Estimated by a model fitted to DFT

We ran surrogate HSE06 on Ga on the Al site beside Cd at an Al site in α-Al2O3 and found that its pair binding energy at total charge +1 is 0.06 eV.

When the Re-on-La substitution and O occupying one Al site on neighbouring sites in rhombohedral perovskite LaAlO3 is calculated with surrogate HSE06, the binding energy (positive if they attract) (O_Al(-1) + Re_La(0) → O_Al–Re_La(-1)) is 1.5 eV.

When the first-neighbour pair formed by an extra Li atom between lattice sites and a single Hf interstitial in monoclinic HfO2 is calculated with estimated HSE06, the binding energy of the +5 complex is -0.54 eV.

We ran estimated HSE06 on the Y_Ga-O_i pair in hexagonal GaN and found that its binding energy in the neutral charge state is 0.54 eV.

We ran ML-estimated HSE06 on the first-neighbour pair formed by a single Sn atom replacing Al and the Cd-on-Al substitution in wurtzite AlN and found that its binding energy (positive if they attract) (Fermi level at the valence band's top) is -0.11 eV.

We ran surrogate HSE06 on a complex of substitutional B on the C sublattice and interstitial Ni in diamond and found that its binding energy (Fermi level at the conduction band's bottom) is -0.42 eV.

We ran ML-HSE06 on a C atom occupying an O site next to an I_O substitution in Hf0.5Zr0.5O2 in hafnia's polar orthorhombic form, with Hf and Zr in alternate (001) planes and found that its pair binding energy at total charge +3 is 0.79 eV.

We ran ML-predicted HSE06 on the K_Ti-Ti_Sr complex in tetragonal SrTiO3 and found that its binding energy (positive if they attract) (K_Ti(0) + Ti_Sr(+2) → K_Ti–Ti_Sr(+2)) is 0.83 eV.

We ran ML-HSE06 on one N atom in place of a host S atom adjacent to P occupying one W site in tungstenite (WS2) (P63/mmc) and found that its binding energy (positive if they attract) (Fermi level at the conduction band's bottom) is -0.58 eV.

We ran ML-predicted HSE06 on the first-neighbour pair formed by one Be atom in place of a host Ge atom and Si at a site normally held by Ge in germanium and found that its binding energy of the complex formed via Be_Ge(-2) + Si_Ge(0) → Be_Ge–Si_Ge(-2) is -0.11 eV.

When a complex of Au at a C site and substitutional N on the C sublattice in 4H-SiC (P63mc) is calculated with ML-HSE06, the binding energy with pair and constituents neutral is 2.56 eV.

We ran estimated HSE06 on Ti on Zr's site next to interstitial Cr in monoclinic ZrO2 (P21/c) and found that its binding energy of the complex formed via Ti_Zr(0) + Cr_i(+3) → Ti_Zr–Cr_i(+3) is 0.43 eV.

We ran ML-HSE06 on Fe on Zn's site next to interstitial Be in wurtzite ZnO and found that its neutral-state association energy is 0.28 eV.

When a defect pair of a Ca-on-Ga substitution and a vanadium interstitial in monoclinic gallium(III) oxide is calculated with ML-predicted HSE06, the binding energy (Ca(Ga)⁻¹ + vanadiumᵢ⁺³ ⇌ (Ca(Ga)–vanadiumᵢ)⁺², isolated defects minus complex) is 1.46 eV.

We ran ML-estimated HSE06 on the first-neighbour pair formed by Ge on the Mo sublattice and substitutional Sb on the Mo site in bulk 2H-MoS2 and found that its Fermi-level-dependent binding energy at the conduction band's bottom is -0.75 eV.

We ran ML-predicted HSE06 hybrid DFT on a defect pair of fluorine incorporated on the tellurium sublattice and vanadium in an interstitial position in zinc-blende cadmium telluride (F-43m, cubic) and found that its association energy ((F_Te-vanadium_i)⁰ from F_Te⁻ + vanadium_i⁺, positive means attraction) is 1.04 eV.